| crystal | symmetry | theory | result |
|---|---|---|---|
| HoScRe3Os | Cm, no. 8 | ML-r2SCAN | Drude plasma energy ħΩ_p 3.23 eV |
| Sc4Pd3Ir | Pmm2, no. 25 | ML-r2SCAN | Drude plasma energy ħΩ_p 4.15 eV |
| Hf3Ti3Al3Mo | Imm2 | ML-r2SCAN | Drude plasma energy ħΩ_p 2.12 eV |
| ZrCoIrIn | F-43m, no. 216 | ML-r2SCAN | Drude plasma energy ħΩ_p 3.33 eV |
| Zr3RuOs2B3 | R-3m, no. 166 | ML-r2SCAN | Drude plasma energy ħΩ_p 3.50 eV |
| Pd5Au2Sn | I4/mmm | ML-r²SCAN+rVV10 | Drude plasma energy ħΩ_p 4.20 eV |
| Ti4MnRu3 | P4/mmm, no. 123 | ML-r2SCAN | Drude plasma energy ħΩ_p 3.95 eV |
| GdZrGe3IrAu5 | Amm2, no. 38 | ML-r²SCAN, from the Fermi surface | average Drude plasma frequency 3.35 eV |
| Sr2RhAuH | P4/mmm, no. 123 | ML-r2SCAN | Drude plasma energy ħΩ_p 4.54 eV |
| Sc4Co3Ir | Pmmm, no. 47 | ML-r2SCAN | Drude plasma energy ħΩ_p 3.78 eV |
| SrYb13SiAu3 | Pbcm, no. 57 | ML-r2SCAN | Drude plasma energy ħΩ_p 1.30 eV |
| Ir2AlSi | Pbam, no. 55 | ML-r2SCAN | Drude plasma energy ħΩ_p 4.50 eV |